Surrogate-model predictions

ML-predicted r2SCAN+rVV10 run on P6_3/mcm Sc5Ge3(10-11)/I4/mmm NbGa3(101) interface finished: work of separation = 3 J/m²
ML-predicted r2SCAN+rVV10 run on Cmcm SrSn(010) on R-3m ScAlCO(10-11) (remark: this method failed a lab check: work of separation) finished: work of separation = 1.21 J/m²
ML-predicted r2SCAN+rVV10 run on Pm-3m PrMg(110) on P-43m Cu3TaSe4(100) (remark: this method failed a lab check: work of separation) finished: work of separation = 1.55 J/m²
ML-predicted r2SCAN+rVV10 run on Cu(001)/N-terminated TaN(11−21) (ε-TaN structure) (remark: this method has passed no lab check, and failed one on pairs that react) finished: work of separation = 2.46 J/m²
ML-predicted r2SCAN+rVV10 run on Fm-3m Ir2P(111)/I4/m Ga2Te5(100) interface (remark: this method failed a lab check: work of separation) finished: work of separation = 1.8 J/m²
ML-predicted r2SCAN+rVV10 run on Zr(0001)/YPO4(100) (zircon structure) (remark: this method failed a lab check: a work of adhesion's change between two substrates) finished: work of separation = 1.46 J/m²
ML-predicted r2SCAN+rVV10 run on Fm-3m Yb(111)/I4/mmm Ca4P2O(110) interface (remark: this method failed a lab check: work of separation) finished: work of separation = 0.92 J/m²
ML-predicted r2SCAN+rVV10 run on Pm-3n W(111)/R-3m Ba2NF(0001) interface (remark: this method failed a lab check: work of separation) finished: work of separation = 1.59 J/m²
ML-predicted r2SCAN+rVV10 run on Pm-3m LiTl(100)/Fm-3m Co2FeAl(111) interface finished: work of separation = 2.5 J/m²
ML-predicted r2SCAN+rVV10 run on Pm-3m CsPbF3(110) on Fm-3m CaS(100) finished: work of separation = 0.7 J/m²
ML-predicted r2SCAN+rVV10 run on I4/mmm TaNi2(001)/I4/mmm Bi2O2Te(101) interface (remark: this method failed a lab check: work of separation) finished: work of separation = 1.91 J/m²
ML-predicted r2SCAN+rVV10 run on P4/mcc NbTe4(110)/I4_1md TaAs(103) interface finished: work of separation = 0.64 J/m²
ML-predicted r2SCAN+rVV10 run on Fm-3m CaF2(111)/R-3 La4Ti3O12(0001) interface finished: work of separation = 0.61 J/m²
ML-predicted r2SCAN+rVV10 run on Pmmn CuTe(001)/F-43m BeSe(110) interface (remark: this method failed a lab check: work of separation) finished: work of separation = 0.21 J/m²
ML-predicted r2SCAN+rVV10 run on Immm RbO(001)/F-43m LiAlSi(110) interface finished: work of separation = 0.29 J/m²
ML-predicted r2SCAN+rVV10 run on Fm-3m ScS(100)/P-3c1 Mg4Ta2O9(0001) interface (remark: this method failed a lab check: work of separation) finished: work of separation = 0.55 J/m²